Predictions of a model fitted to DFT for real and hypothetical materials:

* β-AlGaO₃/β-Al₀.₅In₀.₂₅Ga₁.₂₅O₃ heterostructure, strained to β-Al₀.₂₅Ga₁.₇₅O₃ (−201): an ML model of a dielectric-dependent hybrid+SOC (remark: this method failed a lab check) valence band discontinuity ΔEv (positive if higher in β-AlGaO₃) -0.35 eV
* monoclinic CaCd₅HgAs₆ (101) (No. 14): ML-r2SCAN meta-GGA IP 4.31 eV
* monoclinic SrLa₂WO₇ (No. 14): ML-r2SCAN meta-GGA (remark: without LO-TO splitting) highest-frequency Γ mode without LO–TO splitting 817 cm^-1
* trigonal KAsSeO₆ (No. 149): ML-HSE06 hybrid DFT (remark: without LO-TO splitting) highest-frequency Γ mode without LO–TO splitting 759 cm^-1